Approximate values from a learned model for materials that may not exist (not first-principles results)

With ML-r²SCAN+rVV10, we obtain for oxygen glass (mass density 3.534 g cm⁻³) (remark: a learned potential made the glass) a Young's modulus of 361 GPa.
Calculations on a Pm-3m YMg(110)/P4/nmm TmOI(001) Schottky contact with ML-r²SCAN+rVV10 with HSE06 band edges (remark: this method failed a lab check; 4f levels left out) yield an electron barrier of 0.5 eV.